These calculated values have been blurred a little, so none is exact

Interstitial boron diffusion in polar orthorhombic hafnium dioxide in Pca21 (charge state +3) was studied in approximate r2SCAN meta-GGA, where its migration barrier (along [0 0 1]) equals 1.01 eV.
Interstitial gold diffusion in β-gallia in C2/m (charge state +1) was studied in approximate HSE06 hybrid DFT, where its migration barrier (along [0 1 0]) equals 1.23 eV.
Within approximate HSE06 hybrid DFT, iron incorporated on the gallium sublattice adjacent to a nitrogen vacancy in gallium mononitride is found to have a transition level above valence band (+2/+1) of 0.41 eV.